Estimates for ideal, clean interfaces

Within ML-estimated r2SCAN+rVV10, Pm-3m HoRh(110) on P63/mmc CaIn2P2(10-10) (remark: this method failed a lab check: work of separation) is found to have a W_sep of 1.5 J m⁻². Within ML-estimated r2SCAN+rVV10, a film of YMg(111) on CaMg2Sb2(0001) (remark: this method failed a lab check: work of separation) is found to have a W_sep of 1.6 J m⁻².